crystal  symmetry  method  result
B10 Co1 Ge2 Pa2 U1  Cmm2, orthorhombic  ML-r²SCAN  ferromagnetic stabilization energy relative to the lowest competing magnetic order -14 meV per magnetic atom
Ca2 Cs3 Mo1 O6  P2, monoclinic  ML-r²SCAN+U  hole density-of-states effective mass 8 mₑ